ML estimates (not calculations):

Compound  Space group  Case  Functional  Formation energy [eV]
InPdTe₄  P4/mcc  V_{In}× center, In-rich limit  ML-r2SCAN+rVV10  1.41
Mg₂Rh₅GaB₂  P4/mbm  V_{Rh}× center, Rh-rich limit  ML-r2SCAN  2.31